Properties predicted by machine learning (not calculations).

Compound & Symmetry & System & Functional & Surface formation energy [J/m2] \\
\hline
Al$_2$Pd & I4/mcm & (213) surface & ML-DFT-r2SCAN & 1.27 \\